Values estimated by a neural network for possibly hypothetical materials (not simulated directly)

cubic PbS (100)/tetragonal Ba2SnO4 (001) junction | ML-r2SCAN+rVV10 with HSE06 band edges | valence band step from Ba2SnO4 to PbS 2.45 eV
tetragonal Y2Ge2O7 (100)/hexagonal MoTe2 (0001) junction | ML-r2SCAN+rVV10 with HSE06 band edges | valence band step from MoTe2 to Y2Ge2O7 -3.90 eV
rhombohedral LaAlO3 (01-12)/rhombohedral Ba2BiSbO6 (01-12) junction | ML-r2SCAN+rVV10 with HSE06 band edges | valence band step from Ba2BiSbO6 to LaAlO3 -1.08 eV
cubic Ca3BiN (100)/cubic Si (111) junction | ML-r2SCAN+rVV10 with HSE06 band edges | valence band step from Si to Ca3BiN 0.60 eV
P4mm BaTiO3(100) on R3c Ag3AsSe3(11-20) | ML-r2SCAN+rVV10 with HSE06 band edges | valence band step from Ag3AsSe3 to BaTiO3 -2.64 eV
tetragonal BaMoO4 (112)/tetragonal Ga2AsP (001) [zincblende (100)] junction, coincidence cell 4 | ML-r2SCAN+rVV10 with HSE06 band edges | valence band step from Ga2AsP to BaMoO4 -4.43 eV
trigonal MgBr2 (0001)/tetragonal YPO4 (100) junction | ML-r2SCAN+rVV10 with HSE06 band edges | valence band step from YPO4 to MgBr2 0.80 eV
cubic Ar (110)/orthorhombic Sc2S3 (001) junction | ML-r2SCAN+rVV10 with HSE06 band edges | valence band step from Sc2S3 to Ar -5.52 eV
Fm-3m Li2O(111) on I-4 Cu2ZnSnS4(100) | ML-r2SCAN+rVV10 with HSE06 band edges | valence band step from Cu2ZnSnS4 to Li2O 0.18 eV
Fm-3m ZrO2(110) on P4/nmm LaOBr(001) | ML-r2SCAN+rVV10 with HSE06 band edges | valence band step from LaOBr to ZrO2 1.63 eV
P63/mmc LiNbO2(0001) on Fm-3m Ba2MgWO6(111) | ML-r2SCAN+rVV10 with HSE06 band edges | valence band step from Ba2MgWO6 to LiNbO2 3.10 eV
Pnma CaZrO3(010) on P-3m1 Li2ZrAs2(0001) | ML-r2SCAN+rVV10 with HSE06 band edges | valence band step from Li2ZrAs2 to CaZrO3 -3.55 eV
rhombohedral RbLuS2 (0001)/rhombohedral NaLuS2 (0001) junction, coincidence cell 2 | ML-r2SCAN+rVV10 with HSE06 band edges | valence band step from NaLuS2 to RbLuS2 0.02 eV
trigonal Te (10-10)/tetragonal Si3Ge (112) [diamond structure (110)] junction | ML-r2SCAN+rVV10 with HSE06 band edges | valence band step from Si3Ge to Te 0.32 eV
Pbca ZnSb(100) on I-42m Cu2CdSnS4(001) | ML-r2SCAN+rVV10 with HSE06 band edges | valence band step from Cu2CdSnS4 to ZnSb 0.40 eV
palmierite-type Ba3V2O8 (01-12)/orthorhombic Rb2P3 (011) junction | ML-r2SCAN+rVV10 with HSE06 band edges | valence band step from Rb2P3 to Ba3V2O8 -3.77 eV
hexagonal BeO (11-20)/tetragonal AlInP2 (112) [zincblende (110)] junction | ML-r2SCAN+rVV10 with HSE06 band edges | valence band step from AlInP2 to BeO -3.69 eV
monoclinic SrBi2O4 (100)/tetragonal BaSe3 (001) junction | ML-r2SCAN+rVV10 with HSE06 band edges | valence band step from BaSe3 to SrBi2O4 0.47 eV
R-3m GeSb2Te4(0001) on P2/c MgWO4(11-1), fit 3 | ML-r2SCAN+rVV10 with HSE06 band edges | valence band step from MgWO4 to GeSb2Te4 3.82 eV
P-3m1 BaMg2Bi2(0001) on P-3m1 ZrS2(0001) | ML-r2SCAN+rVV10 with HSE06 band edges | valence band step from ZrS2 to BaMg2Bi2 1.79 eV
Fm-3m SrSe(100) on R-3m RbHoO2(10-11) | ML-r2SCAN+rVV10 with HSE06 band edges (remark: 4f levels left out) | valence band step from RbHoO2 to SrSe 1.57 eV
zinc-blende AlSb (110)/wurtzite-derived Mg2PN3 (100) junction | ML-r2SCAN+rVV10 with HSE06 band edges | valence band step from Mg2PN3 to AlSb 1.24 eV
monoclinic HfO2 (10-1)/cubic ScN (100) junction | ML-r2SCAN+rVV10 with HSE06 band edges | valence band step from ScN to HfO2 -2.38 eV
Fm-3m Rb2O(111) on P-4m2 Ga2AsP(100) [zincblende (110)] | ML-r2SCAN+rVV10 with HSE06 band edges | valence band step from Ga2AsP to Rb2O 0.57 eV